yttrium tantalum oxide Y3TaO7 (Cmcm, no. 63), (011)-oriented surface by ML-DFT-r2SCAN → tensile surface stress averaged over directions 2.55 N/m
iron scandium sulfide FeSc2S4 (P-43m, no. 215), (210)-oriented surface by ML-DFT-r2SCAN → tensile surface stress averaged over directions 0.57 N/m
Sr3Ge4P4(101) (Immm, no. 71) by ML-DFT-r2SCAN → tensile surface stress averaged over directions 0.62 N/m
ZrCr2 intermetallic (I41/amd, no. 141), (110)-oriented surface by ML-DFT-r2SCAN → tensile surface stress averaged over directions 0.50 N/m
hafnium molybdenum carbide HfMoC2 (P63/mmc, no. 194), (10-10)-oriented surface by ML-DFT-r2SCAN → tensile surface stress averaged over directions 2.35 N/m
C2H8I2CuN4(100) (C2/c, no. 15) by ML-r²SCAN+rVV10 → tensile surface stress averaged over directions 0.07 N/m
spinel Yb2CdSe4(110) by ML-r²SCAN+rVV10 → tensile surface stress averaged over directions 0.07 N/m
Zn3As2 (C2/m), (001) surface by ML-r²SCAN+rVV10 → tensile surface stress averaged over directions -0.07 N/m
silver cobalt sulfide AgCoS2 (P63/mmc, no. 194), (10-10)-oriented surface by ML-r²SCAN+U → tensile surface stress averaged over directions 0.34 N/m
LaAuGa5 intermetallic (P4/mmm, no. 123), (310)-oriented surface by ML-DFT-r2SCAN → tensile surface stress averaged over directions 1.19 N/m
indium zirconium nitride InZr3N5 (Cmcm, no. 63), (001)-oriented surface by ML-DFT-r2SCAN → tensile surface stress averaged over directions -0.87 N/m
TlCu3Ti2Se5 (Cmcm), (001) surface by ML-DFT-r2SCAN → tensile surface stress averaged over directions 0.16 N/m